Surrogate-model predictions

| compound | theory | work of separation [J/m²] |
|---|---|---|
| orthorhombic perovskite SrNbO3 (010) with a face-centered cubic Al (111) overlayer | ML-estimated r2SCAN+rVV10 | 1.52 |